Rough figures, taken from calculations and perturbed at random

monoclinic HfO2 in P21/c, complex formed by Si incorporated on the Hf sublattice and Y incorporated on the Hf sublattice / approximate HSE06 (remark: some electrons of Si_Hf–Y_Hf(-2) may be the host's own) / association energy (Si_Hf⁻¹ + Y_Hf⁻¹ ⇌ (Si_Hf–Y_Hf)⁻², positive if bound): 0.56 eV